| Crystal | Symmetry | Functional | Abbe number V_d |
|---|---|---|---|
| WSnF6 | P2/c | ML-r2SCAN+rVV10 shifted to the HSE06 gap | 23.5 |
| Bi3H23C31S2N2 | P-1 | ML-r2SCAN+rVV10 shifted to the HSE06 gap | 9.8 |
| NaSn3(SO4)2(OH)6 | R-3m | ML-r2SCAN+U shifted to the HSE06 gap | 28.1 |
| RbLuP2O7 | P21/c | ML-r2SCAN shifted to the HSE06 gap | 78 |